Estimates from a network trained on simulations for known or invented materials.

ML-r²SCAN run on SrCa5 [Cmmm, #65] finished: energy of the lowest plasmon mode = 3.7 eV